## Sc$_{11}$Ti$_2$B$_{15}$S$_7$ (space group No. 166), S vacancy hopping, path: the easiest
ML-r2SCAN on a learned potential's paths results
E$_{mig}$: 3.37 eV

## NaCuAsO$_4$ (space group No. 14), diffusion of interstitial Cu, ion charge: 2, path: the easiest
ML-r2SCAN on a learned potential's paths results
E$_{mig}$: 0.61 eV

## BaSr3Ti4O12 (space group I4mm), O migration by the vacancy mechanism, charge: -2, path: the easiest
ML-HSE06 on a learned potential's paths results
E$_{mig}$: 0.50 eV

## yttrium zirconate pyrochlore, Y vacancy hopping, ion charge: 3, path: the easiest
ML-r2SCAN on a learned potential's paths results
E$_{mig}$: 2.41 eV

## barium ruthenium oxide (Ba$_2$Ru$_3$O$_9$) (space group No. 197), O vacancy hopping, path: the easiest
ML-r2SCAN on a learned potential's paths results
E$_{mig}$: 1.00 eV

## titanium tin oxide (TiSn$_3$O$_8$) (space group No. 71), O vacancy hopping, ion charge: -2, path: the easiest
ML-HSE06 on a learned potential's paths results
E$_{mig}$: 1.25 eV

## Pb$_3$Ga$_3$Ge$_2$AsO$_{14}$ (space group No. 150), Pb vacancy hopping, ion charge: 2, path: the easiest
ML-HSE06 on a learned potential's paths results
E$_{mig}$: 1.69 eV

## mercury zinc telluride (HgZnTe$_2$) (space group No. 115), diffusion of interstitial Zn, ion charge: 2, path: the easiest
ML-HSE06 on a learned potential's paths results
E$_{mig}$: 0.61 eV

## CsThSe$_2$F (space group No. 11), diffusion of interstitial Cs, ion charge: 1, path: the easiest
ML-r2SCAN+rVV10 on a learned potential's paths results
E$_{mig}$: 0.20 eV

## barium strontium tungsten nitride (Ba$_2$SrWN$_4$) (space group No. 70), Sr vacancy hopping, ion charge: 2, path: the easiest
ML-r2SCAN on a learned potential's paths results
E$_{mig}$: 2.21 eV

## scandium palladium hydride (Sc$_7$Pd$_3$H$_5$) (space group No. 187), diffusion of interstitial Sc, path: the easiest
ML-r2SCAN on a learned potential's paths results
E$_{mig}$: 0.91 eV

## intermetallic TaNbNi (space group No. 69), diffusion of interstitial Ni, path: the easiest
ML-r2SCAN on a learned potential's paths results
E$_{mig}$: 0.65 eV

## sodium niobium oxide (Na$_2$Nb$_4$O$_{11}$) (space group No. 9), diffusion of interstitial Nb, ion charge: 3, path: the easiest
ML-HSE06 on a learned potential's paths results
E$_{mig}$: 1.85 eV

## niobium diboride (space group No. 191), B vacancy hopping, path: the easiest
ML-r2SCAN on a learned potential's paths results
E$_{mig}$: 1.42 eV

## calcium gallium oxide (Ca$_3$Ga$_2$O$_6$) (space group No. 139), diffusion of interstitial Ca, ion charge: 2, path: the easiest
ML-HSE06 on a learned potential's paths results
E$_{mig}$: 0.45 eV

## Zn2MgSiP4 (space group P63), Zn migration by the vacancy mechanism, charge: 1, path: the easiest
ML-HSE06 on a learned potential's paths results
E$_{mig}$: 0.93 eV

## C$_{16}$H$_{16}$N$_2$ (space group No. 14), C vacancy hopping, ion charge: 3, path: the easiest
ML-r2SCAN on a learned potential's paths results
E$_{mig}$: 0.97 eV

## KThSe2F (space group P21/m), K migration by the vacancy mechanism, charge: 1, path: the easiest
ML-HSE06 on a learned potential's paths results
E$_{mig}$: 0.70 eV

## titanium tantalum nitride (TiTaN$_2$) (space group No. 194), N vacancy hopping, path: the easiest
ML-r2SCAN on a learned potential's paths results
E$_{mig}$: 3.18 eV

## strontium nickel fluoride (SrNiF$_4$) (space group No. 36), Sr vacancy hopping, ion charge: 2, path: the easiest
ML-r2SCAN+U on a learned potential's paths results
E$_{mig}$: 1.63 eV

## Sc3AgC (space group I4/mcm), C migration by the vacancy mechanism, path: the easiest
ML-r2SCAN on a learned potential's paths results
E$_{mig}$: 2.91 eV

## zinc bismuth selenide (ZnBi$_2$Se$_4$) (space group No. 82), Zn vacancy hopping, ion charge: 2, path: the easiest
ML-HSE06 on a learned potential's paths results
E$_{mig}$: 1.16 eV

## strontium zinc antimonide (Sr$_2$ZnSb$_2$) (space group No. 72), Zn vacancy hopping, ion charge: 2, path: the easiest
ML-HSE06 on a learned potential's paths results
E$_{mig}$: 1.20 eV

## intermetallic Sr$_7$Zn$_2$InCu$_6$ (space group No. 6), In vacancy hopping, path: the easiest
ML-r2SCAN on a learned potential's paths results
E$_{mig}$: 1.29 eV